% TmLa2IS4: ML-estimated E_g = 2.2 eV